All results below come from a machine-learned surrogate that estimates what the named method would give; none is a calculation or measurement. Some random noise has been added.

We report the ML-r2SCAN meta-GGA interfacial work of separation (both surfaces relaxed, impurity retained by the one that binds it more strongly) for the Tl(0001)/scheelite-type BaWO₄(001) junction incorporating 6.3e14 phosphorus atoms per square centimetre (remark: not checked against measurements) as about 0.1 J/m².
For a film of Sn(100) on lithiophosphate-type Li₃PO₄(110) with an amount of nitrogen equivalent to 1/3 ML at the interface (remark: this method failed a lab check: a work of adhesion's change between two substrates), ML-r2SCAN+rVV10 gives the relaxed work of adhesion as 0.47 J/m².
The relaxed adhesion energy (work per area to split the interface, minimized over which surface keeps the impurity) that ML-r2SCAN meta-GGA assigns to the Ag(001)-on-ζ-Fe2N-type W₂C(111) interface carrying a sheet density of 3.1e14 carbon atoms per cm² (remark: not checked against measurements) is 1.7 J/m².
For Ni(111)/ilmenite-type ZnTiO₃(0001) with sulfur at an areal density of 9.0 nm^-2 between film and substrate (remark: not checked against measurements), the relaxed separation work (lower of the values for leaving the impurity on the film or on the substrate) expected from ML-r2SCAN meta-GGA is 0.2 J/m².
The ML-r2SCAN meta-GGA prediction for the interfacial work of separation (both surfaces relaxed, impurity retained by the one that binds it more strongly) of Sn(100) on lithium niobate-type LiNbO₃(11-20) with 7.3 atoms of boron per square nanometre where the two meet (remark: not checked against measurements) is 0.5 J/m².
Question: For W(110) bonded to rock salt-type MgO(001) with boron at an areal density of 3.4 nm^-2 in between (remark: not checked against measurements), what is the relaxed interfacial work of separation in ML-r2SCAN meta-GGA? Answer: 1.3 J/m².
For the relaxed adhesion energy (work per area to split the interface, minimized over which surface keeps the impurity) of the TiAl(101)/ZrO₂(210) (polar orthorhombic hafnia type) stack with 7.8 magnesium atoms per square nanometre between the layers (remark: this method failed a lab check: a work of adhesion's change between two substrates), ML-r2SCAN+rVV10 yields 1.58 J/m².
The ML-r2SCAN meta-GGA value of the relaxed separation energy per unit area for Na(110) bonded to Si-terminated FeSi-type CoSi(111) with 1.1e15 atoms/cm² of carbon in between (remark: not checked against measurements) is about 0.9 J/m².
Evaluating the relaxed separation work (lower of the values for leaving the impurity on the film or on the substrate) for the Ag(111)/W5Si3-type Mo₅Si₃(101) interface after the addition of a sheet density of 2.9e14 sulfur atoms per cm² (remark: not checked against measurements) with ML-r2SCAN meta-GGA gives 0.88 J/m².
The table lists the ML-r2SCAN+rVV10 relaxed adhesion energy (work per area to split the interface, minimized over which surface keeps the impurity) for rock salt-type VN(001) covered first with 4.3 atoms of oxygen per square nanometre and then with Pt(111) (remark: this method has passed no lab check, and failed one on pairs that react) as 0.65 J/m².
The work of separation (relaxed separated slabs minus the joined interface, per unit area, with the impurity on its preferred side) for a layer of Pt(001) on a substrate of lithium niobate-type LiTaO₃(10-10) with an amount of nitrogen equivalent to 2/3 ML sandwiched between them (remark: this method failed a lab check: a work of adhesion's change between two substrates), according to ML-r2SCAN+rVV10, is 0.5 J/m².
In this work, the work of separation (relaxed separated slabs minus the joined interface, per unit area, with the impurity on its preferred side) for the Au(001)/aluminium diboride-type ScB₂(10-11) interface with 5.7 hydrogen atoms per square nanometre (remark: this method has passed no lab check, and failed one on pairs that react) at the ML-r2SCAN+rVV10 level is 1.6 J/m².
